Surrogate-model predictions

compound; functional; W_sep [J/m^2]
orthorhombic copper antimony disulfide (001) with a cubic cobalt chromite (100) overlayer; ML-r2SCAN+rVV10; 1.14
tetragonal lead chlorofluoride (001) with a trigonal CaZn2As2(10-11) overlayer; ML-r2SCAN+rVV10; 0.43